# Machine-learning estimates for real and hypothetical materials

| crystal | symmetry | system | method | result |
|---|---|---|---|---|
| Sr4NiO5 | No. 12 | at 300 K | ML-r2SCAN+U | heat-capacity-weighted relative anharmonic linewidth (% of phonon frequency) 4.42 |
| YPd3Si3 | No. 166 | - | ML-DFT (r2SCAN) | energy of formation including the spin-orbit interaction -0.72 eV/atom |